Approximate values from a learned model for materials that may not exist.

Calculations on BaMn₂Si₂ [I4/mmm] with ML-r2SCAN yield a lightness (L*) of 73.8.

Calculations on CaLaSbTe [R3m] with ML-r2SCAN+rVV10 yield an elastic anisotropy index Aᵁ of 0.84.

With ML-r2SCAN, we obtain for Tb₂Sc₃Ga₂GeRh₈ [R3̄m] a reflectance at a wavelength of 633 nm of 53.1 %.

Calculations on ordered Si₀.₂₅Ge₀.₇₅F₄ [C2/m] with ML-r2SCAN yield an equivalent Debye temperature for the first phonon frequency moment of 705 K.

Calculations on YCu₃Ni₄O₁₂ [Im3̄] with ML-r2SCAN+U yield a Fermi velocity vF (rms) of 3.71 ×10⁵ m/s.

Calculations on LiUSiO₅ [C2/c] (at 300 kelvin) with ML-r2SCAN yield a median speed of heat-carrying phonons of 2.92 km/s.

With ML-r2SCAN, we obtain for Ba₂CaSnSe₄ [P2/m] a m*h,∥c of 0.56 m_e.

Calculations on Mg₉In₉GaIr₂ [P4/mmm] with ML-r2SCAN yield a transverse acoustic velocity of 1.68 km/s.